Estimated by a model fitted to DFT

ML-predicted r²SCAN+rVV10 predicts that Pb(111) deposited on W-terminated WC(0001) (remark: this method has passed no lab check, and failed one on pairs that react) has a work of interfacial separation per unit area of 2.6 J m-2.
ML-predicted r²SCAN+rVV10 predicts that P63/mmc Cd(0001) on P-3m1 CaMg2Sb2(0001) (remark: this method failed a lab check: work of separation) has an interface separation energy of 0.73 J m-2.
ML-predicted r²SCAN+rVV10 gives an Im-3m W(110)/R3c ZnSnO3(11-20) junction (remark: this method failed a lab check: work of separation) an interface separation energy of 3.39 J m-2.
ML-predicted r²SCAN+rVV10 predicts that a Pm-3m NbIr3(110)/F-43m AlSb(110) junction (remark: this method failed a lab check: work of separation) has an interface separation energy of 3.29 J m-2.
ML-predicted r²SCAN+rVV10 predicts that a P-6m2 WC(10-11)/Cmce LaOS(110) junction (remark: this method failed a lab check: work of separation) has an interface separation energy of 2.43 J m-2.
ML-predicted r²SCAN+rVV10 predicts that a Fm-3m CaF2(110)/R-3m AgInO2(01-12) junction has an interface separation energy of 0.75 J m-2.
ML-predicted r²SCAN+rVV10 gives a R-3c LaAlO3(11-20)/F-43m GaN(110) junction an interface separation energy of 2.42 J m-2.
ML-predicted r²SCAN+rVV10 gives Fm-3m Al(111) on Cmcm CaAg(111) an interface separation energy of 1.6 J m-2.